Machine-learning estimates, not calculations

| formula | functional | remark | work of interfacial separation [J/m2] |
|---|---|---|---|
| CaCrO4 (100)/YVO4 (100) stack | ML-predicted r2SCAN+rVV10 | - | 1.27 |
| Co2FeSi (111)/ZrSe2 (0001) stack | ML-predicted r2SCAN+rVV10 | this method failed a lab check: work of separation | 2 |